CsSi2Ag3Br8 in Cm by ML-r2SCAN => G 4.40 GPa
amorphous As25Te75 by ML-r2SCAN+D3 (remark: a learned potential made the glass) => E<sub>form</sub> 0.12 eV per atom
amorphous SiO<sub>2</sub>/HfO<sub>2</sub> with a mixed-oxide dipole layer (75% Pa, 25% Nb) by ML-r2SCAN (remark: a learned potential made the glass; this method failed a lab check; the HfO2 is largely crystalline) => threshold-voltage change (ΔV<sub>TH</sub>) -0.199 V
KNiBr3 in Pnma by ML-HSE06 => estimated bandgap energy 3.47 eV
tetragonal copper(I) sulfide (102)/hexagonal lithium peroxide (11-20) stack by ML-r2SCAN+rVV10 (remark: this method failed a lab check) => work of separation per unit area 0.78 J/m2
amorphous SiO<sub>2</sub>/HfO<sub>2</sub> with a mixed-oxide dipole layer (75% Sr, 25% Tc) by ML-r2SCAN (remark: a learned potential made the glass; this method failed a lab check; the HfO2 is largely crystalline) => threshold-voltage change (ΔV<sub>TH</sub>) -0.868 V
Ta<sub>2</sub>BeN<sub>4</sub> in No. 227, (111)-oriented surface, from the bulk band edges by ML-r2SCAN => ionization energy 4.09 eV
Fm-3m HoTe(100) on Cmcm Ta3N5(023) by ML-r2SCAN+rVV10 with HSE06 band edges (remark: this method failed a lab check; 4f levels left out) => n-type SBH 0.00 eV
amorphous Bi–Al–O–N (26.2 at.% Bi, 17.4 at.% Al, 38.3 at.% O and 18 at.% N) by ML-r2SCAN+rVV10 (remark: a learned potential made the glass) => mass density 6.71 g/cm^3
amorphous Sc28Nb50Se22 by ML-r2SCAN+rVV10 (remark: a learned potential made the glass) => mass density 6.09 g/cm^3
amorphous GeSbSeS (atomic ratio Ge:Sb:Se:S = 47:16:27:10) by ML-r2SCAN+rVV10 (remark: a learned potential made the glass) => E<sub>form</sub> -0.04 eV per atom
gallium nitride covered by Sb<sub>0.9</sub>Al<sub>0.1</sub>O<sub>2.4</sub> by ML-r2SCAN with hybrid band edges (remark: a learned potential made the glass; this method failed a lab check) => electron injection barrier -0.44 eV
Pd<sub>13</sub>Ir<sub>2</sub>Cu<sub>6</sub>Ta<sub>2</sub> in No. 149, (20-21)-oriented surface by ML-r2SCAN => electron work function 4.90 eV
amorphous Sn71Zn15Ga14 oxide by ML-r2SCAN+rVV10 (remark: a learned potential made the glass) => elastic modulus 126 GPa
SnPtS in No. 29 by ML-r2SCAN => low-frequency dielectric constant 23.7
PtPSi in P21/c, (100) surface, from the bulk band edges by ML-r2SCAN => ionization energy 5.35 eV
amorphous Si–Ta–Y–O–N (18.4 at.% Si, 10.8 at.% Ta, 3.6 at.% Y, 63.2 at.% O and 4 at.% N) by ML-r2SCAN (remark: a learned potential made the glass) => estimated E<sub>g</sub> (with band tails) 3.44 eV
Ni<sub>3</sub>Ga<sub>2</sub>Ti<sub>3</sub>ScGe<sub>6</sub> in No. 156 by ML-r2SCAN => ħω_p 2.36 eV
film of tetragonal CdZnTe<sub>2</sub>(100) [zincblende (110)] on orthorhombic tungsten trioxide (100) by ML-r2SCAN+rVV10 with HSE06 band edges => valence band offset of CdZnTe<sub>2</sub> with respect to WO<sub>3</sub> 3.01 eV
ReTi/zirconia, interfacial oxygen 2 nm⁻² by ML-r2SCAN (remark: a learned potential made the glass) => unrelaxed work of separation 4.17 J/m2
YB<sub>3</sub>S in No. 2 by ML-r2SCAN => resistivity ρ at 300 K 31.3 micro-ohm cm
lead in No. 139, dilute Hf impurity by ML-r2SCAN => E<sub>sol</sub> relative to the pure solute element 0.68 eV
film of orthorhombic aluminum tantalate (001) on orthorhombic gadolinium scandate (001) by ML-r2SCAN+rVV10 with HSE06 band edges (remark: 4f levels left out) => valence band offset of AlTaO<sub>4</sub> with respect to GdScO<sub>3</sub> -0.35 eV
MoW<sub>12</sub>Ta<sub>3</sub>N<sub>24</sub> in No. 162, neutral nitrogen monovacancy (VN), N-rich conditions by ML-r2SCAN => formation enthalpy 1.17 eV
amorphous Si86Ta10Sc4 oxide by ML-r2SCAN (remark: a learned potential made the glass) => E<sub>form</sub> -2.95 eV per atom
ZrCs<sub>3</sub>OF<sub>5</sub> in No. 107 by ML-r2SCAN => compression modulus 29.6 GPa
NiV<sub>10</sub>Sb<sub>6</sub> in No. 162 by ML-r2SCAN => ħω_p 1.39 eV
Pr<sub>4</sub>Eu<sub>3</sub>C<sub>2</sub>Br<sub>10</sub> in No. 12 by ML-r2SCAN+rVV10 => ΔH<sub>f</sub> -1.84 eV per atom
KNbO3/Sr0.5Pb0.5TiO3 on AgNbO3(001) by an ML model of a dielectric-dependent hybrid + spin-orbit coupling (remark: this method failed a lab check) => valence band offset of KNbO<sub>3</sub> with respect to Sr<sub>0.5</sub>Pb<sub>0.5</sub>TiO<sub>3</sub> -1.05 eV
MgSi2C2 in R-3m, (0001) surface by ML-r2SCAN => ionization energy 3.36 eV
ErTaO4 in I41/a, (001) surface by ML-r2SCAN+rVV10 (remark: 4f levels left out) => ionization energy 7.75 eV
orthorhombic ruthenium diboride (110) on rhombohedral Ge<sub>4</sub>As<sub>2</sub>Te<sub>7</sub>(0001) by ML-r2SCAN+rVV10 with HSE06 band edges (remark: this method failed a lab check) => n-type SBH 0.09 eV